Machine-learning estimates, not calculations

estimated r2SCAN meta-GGA gives diffusion of silicon-site iodine via silicon vacancies in 4H-CSi (P6_3mc, #186) (doubly positive) a migration barrier of 5.88 eV.

ML-r2SCAN meta-GGA gives Co_i migration in polar orthorhombic HfO2 (Pca2_1, #29) (doubly positive) a migration barrier of 2.63 eV.